# Surrogate-model predictions for materials that may not exist (not simulated directly)

Within ML-HSE06 + SOC, In0.1875Al0.3125Ga0.5P/AlAs on Al0.5Ga0.5P(001) (remark: this method failed a lab check) is found to have a hole barrier from the first layer into the second of -0.21 eV.
Within ML-DFT-r2SCAN, Li3Al3Zn3CuRh2 (space group P1, No. 1) is found to have a bulk modulus of 103 GPa.